README: all listed values are machine-learned estimates of what the stated method would give and should not be cited as calculations or measurements. Some random noise has been added.

The segregation energy (dopant energy at the best interface site minus that inside the semiconductor) that ML-r2SCAN assigns to B on a host lattice site at the interface that Ge(001) forms with Hf (remark: an idealized interface) is -0.6 eV.
ML-r2SCAN | the HfRh3/Si(111) heterointerface hosting a single Ti interstitial (remark: an idealized interface) | interface segregation energy | -2.33 eV
Result for one In atom in place of a host Si atom at the plane of contact between NiGe (MnP type) and SiGe(001) (remark: an idealized interface), ML-r2SCAN level, segregation energy (minimum dopant energy over interface sites minus its energy within the semiconductor): -1.0 eV.
The ML-r2SCAN result for the segregation energy (dopant energy at the best interface site minus that inside the semiconductor) of Pd5In3 on Si(111) with the C interstitial at the interface (remark: an idealized interface) is -2.2 eV.
The entry for the Pt interstitial at the junction of Sc2Pt and Si(111) (remark: an idealized interface) records the ML-r2SCAN interfacial dopant segregation energy as -1.1 eV.
Note that the ML-r2SCAN segregation energy (minimum dopant energy over interface sites minus its energy within the semiconductor) for a single N interstitial at the interface of YB12 (relaxed from COD 2310102) on SiGe(110) (remark: an idealized interface) is -2.6 eV.
The entry for an extra Fe atom between lattice sites at the interface between V5Si3 (relaxed from COD 1539602) and SiGe(110) (remark: an idealized interface) records the ML-r2SCAN interface segregation energy (referenced to the dopant inside the semiconductor, negative if the best interface site attracts it) as -2.73 eV.
The entry for the Zn_i defect placed at the amorphous Lu0.8Ti0.2O1.6-on-Si(001) interface (remark: an idealized interface; a learned potential made the glass) records the ML-r2SCAN interface segregation energy (referenced to the dopant inside the semiconductor, negative if the best interface site attracts it) as -0.91 eV.
The entry for the Be-on-Si substitution at the interface that Si(001) forms with amorphous Ta0.6Si0.4O2.3 (remark: an idealized interface; a learned potential made the glass) records the ML-r2SCAN segregation energy (negative when the best interface site is more stable than a site inside the semiconductor) as -0.88 eV.
Our ML-r2SCAN estimate of the bulk-to-interface segregation energy for an interstitial Fe atom where TiGe2 (C54) meets Si(111) (remark: an idealized interface) is -2.2 eV.
With ML-r2SCAN, the best-site segregation energy (interface minus semiconductor interior) for the RhSn2/Si(111) heterointerface hosting Mn at an interstitial site (remark: an idealized interface) is -1.79 eV.
